Estimates from a network trained on simulations (not simulated directly)

| Crystal | Space group | Theory | Result |
|---|---|---|---|
| orthorhombic TlCaVO4 | Pnma, No. 62 | ML-r²SCAN and HSE06 | optical dielectric constant 3.95 |
| monoclinic SrLa4Al6O16 | Pm, No. 6 | ML-DFT-r2SCAN | high-frequency dielectric constant ε_∞ (r2SCAN) 4.12 |
| AgHg2AlTe4 | Pmn21 | ML-r²SCAN and r²SCAN+rVV10 | optical dielectric constant 10.0 |
| orthorhombic Rb2As2P | Fmmm, No. 69 | ML-r²SCAN and r²SCAN+rVV10 | optical dielectric constant 5.38 |
| Ba2CaPuO6 | C2/m | ML-DFT-HSE06 | optical dielectric constant 4.02 |
| NaBe2VCu2P3O15 | P212121 | ML-r²SCAN+U and HSE06 | optical dielectric constant 3.09 |
| NaGaSe2 | I-42d | ML-DFT-HSE06 | optical dielectric constant 4.90 |
| orthorhombic LaBSe3 | Pna21, No. 33 | ML-DFT-r2SCAN | optical dielectric constant 6.96 |
| monoclinic RbNaPbO3 | P21/m, No. 11 | ML-DFT-r2SCAN | high-frequency dielectric constant ε_∞ (r2SCAN) 3.64 |
| triclinic Hf2ON2 | P1, No. 1 | ML-DFT-r2SCAN | high-frequency dielectric constant ε_∞ (r2SCAN) 6.69 |
| Rb2ScSi4O10F | I4/m | ML-DFT-r2SCAN | optical dielectric constant 2.48 |
| monoclinic Rb2CaSn3C2O9 | P2/c, No. 13 | ML-DFT-HSE06 | optical dielectric constant 3.34 |
| orthorhombic Ag2HgGeS4 | Pmn21, No. 31 | ML-r²SCAN+rVV10 and HSE06 | optical dielectric constant 6.65 |
| HfMg3V2B2O10 | P-1 | ML-r²SCAN+U and HSE06 | optical dielectric constant 3.48 |
| orthorhombic Hg2MoO3(SO3) | Pbcm, No. 57 | ML-DFT-r2SCAN | high-frequency dielectric constant ε_∞ (r2SCAN) 4.58 |
| tetragonal LaScO2Te | I4mm, No. 107 | ML-DFT-r2SCAN | high-frequency dielectric constant ε_∞ (r2SCAN) 6.98 |
| cubic BeCo3Te4 | P-43m, No. 215 | ML-HSE06, on the structure from r²SCAN | electronic contribution to the relative permittivity at the HSE06 level 8.5 |
| CaTi(PO4)2 | P-3m1 | ML-DFT-HSE06 | optical dielectric constant 3.24 |
| orthorhombic BaNiO2 | Cmcm, No. 63 | ML-HSE06, on the structure from r²SCAN+U | optical dielectric constant 4.29 |
| orthorhombic MgZnGa2Fe2O8 | Pbcm, No. 57 | ML-r²SCAN+U and HSE06 | optical dielectric constant 4.07 |
| tetragonal TiSnO4 | P-421m, No. 113 | ML-DFT-HSE06 | optical dielectric constant 4.85 |
| triclinic SrBi2O6 | P1, No. 1 | ML-r²SCANh | optical dielectric constant 4.29 |
| Ca4BiHO | I4mm | ML-DFT-HSE06 | optical dielectric constant 7.17 |
| trigonal La2AgAsO2 | P3m1, No. 156 | ML-DFT-r2SCAN | high-frequency dielectric constant ε_∞ (r2SCAN) 9.7 |
| Zr2SiCSO6 | Pmc21 | ML-DFT-HSE06 | optical dielectric constant 4.03 |
| tetragonal BiAl2S4 | P4/nnc, No. 126 | ML-r²SCANh | optical dielectric constant 5.61 |
| triclinic ZnTa2F12 | P-1, No. 2 | ML-r²SCAN+U+rVV10 and HSE06 | optical dielectric constant 2.26 |
| MgBeSn2As4 | I-4 | ML-DFT-HSE06 | optical dielectric constant 10.4 |
| monoclinic Na2CaMgF6 | P21/c, No. 14 | ML-DFT-r2SCAN | optical dielectric constant 1.97 |
| trigonal Cs3KFeCrO8 | P3m1, No. 156 | ML-DFT-r2SCAN | optical dielectric constant 2.94 |
| Te2Br2 | Aea2 | ML-DFT-r2SCAN | high-frequency dielectric constant ε_∞ (r2SCAN) 8.5 |
| MgSb2O6 | P-31m | ML-r²SCANh | optical dielectric constant 3.41 |